Crystal; Space group; System; Functional; Result
beryllium sulfide BeS; F-43m; In_Be; ML-r²SCAN, against HSE06's band edges; distance of the deepest charge transition level from the closer band edge 0.6 eV
Ra4CaRu4Pt2O20; Cm; -; ML-DFT (r2SCAN); vibrational free energy F_vib at T = 50 K 61 meV/atom
In0.5Ga0.5P/In0.5625Al0.4375As on GaAs(001); -; -; ML-HSE06+SOC; predicted band gap Eg of the second layer 1.4 eV
potassium lutetium manganese sulfide KLuMnS3; Cmcm; -; ML-r²SCAN+rVV10; C33 100 GPa
CaMgAs4O12; P63/mcm; -; ML-r²SCAN shifted to the HSE06 gap; ideal solar cell efficiency η (thickness L = 0.5 μm, direct absorption) 0 %
La2SnO4; P31; -; ML-r²SCAN+rVV10 shifted to the HSE06 gap; optical absorption edge at 10 μm⁻¹ (direct transitions only) 3.5 eV
SnAgAl3; Pn-3; -; ML-DFT (r2SCAN); C44 25 GPa
Rb2Sc2Sb2Se; I4/mmm; -; ML-r²SCAN+rVV10; DOS at EF 0.19 per eV per atom
Sr4PbTe4O; R3m; -; ML-HSE06+D3; predicted minimum direct energy gap 2.3 eV
Ca2PuO4; Pbam; -; ML-r²SCAN shifted to the HSE06 gap; optical absorption edge at 1 μm⁻¹ (direct transitions only) 3.6 eV
TlSrMnCl5; C2/c; -; ML-r²SCAN+U+rVV10; energy offset ΔE to the next same-spin valence band 0.03 eV
LiAlTiGeO6; P-3m1; -; ML-DD-r²SCANH with spin-orbit coupling; energy by which the lowest direct gap exceeds the band gap with the DD-r2SCANH functional 0.16 eV
sodium vanadium oxide Na2V3O7; P-3; -; ML-r²SCAN+U shifted to the HSE06 gap; reciprocal dispersive power 19
intermetallic Pt3Ni; P6_3/mmc; -; ML-DFT (r2SCAN); C33 359 GPa
Te9Se8; Fm-3m; -; ML-DFT (r2SCAN); Fermi velocity vF (rms) 4.1 ×10⁵ m/s
Ba2CaAg; P4mm; -; ML-DFT (r2SCAN); unscreened free-electron (Drude) plasma energy 2.5 eV